These calculated values have been blurred a little, so none is exact.

In approximate r2SCAN+rVV10 with HSE06 band edges, the conduction band offset (PtTe$_2$ relative to WSSe) associated with monolayer PtTe$_2$ stacked on monolayer WSSe is about -0.51 eV.
Using approximate r²SCAN, we find that the metastable (+1/0) level relative to the valence band maximum for an Al-for-Sc substitution complexed with a N-for-O substitution (AlSc–NO) in cubic Sc$_2$O$_3$ (Ia$\bar{3}$, cubic) is about 1.40 eV.
For the conduction band offset (AlAs$_{0.8125}$P$_{0.1875}$ relative to Al$_{0.625}$Ga$_{0.375}$As) for the interface of AlGaAs (Al content 62.5%) with AlAsP (P content 18.75%), coherently strained to (001)-oriented GaAs, the approximate HSE06 + SOC value is about -0.50 eV.
The short answer is that the approximate HSE06 E$_{bind}$ (neutral pair from neutral constituents, isolated defects minus complex) for an Ag-for-Cd substitution complexed with a vacancy on the Cd sublattice (AgCd–VCd) in zinc blende CdTe (F$\bar{4}$3m, cubic) (remark: Ag_Cd–v_Cd can rearrange into a lower defect) is about 0.78 eV.
